Estimates, from a fitted model

For each compound: ML-estimated atomic volume Ω [Å³]; ML-estimated Debye temperature [K]
TeAuCl8 (P-1), 28.4 130
SrTi6H2O14, 10.96 550
C4H8Cl2CuO2, 10.76 280
YbNdS3, 22.7 270
Mn2Ge2Pr, 18.51 340
Sr2LaRuO6, 14.34 380
Li2EuGa (Pmmn), 22.4 230
FeH17O3N4F2, 8.17 410